formula & symmetry & case & theory & remark & transition level above valence band (+1/0) [eV] \\
\hline
Au₃VSe₄ & P-43m, cubic & interstitial Au (Auᵢ) & ML-r2SCAN with HSE06 band edges & further charges may be stable & 0.64 \\
MgTe & P6₃mc, hexagonal & Li substitutional on Mg (Li_{Mg}) & ML-r2SCAN+rVV10 with HSE06 band edges & further charges may be stable & 0.40 \\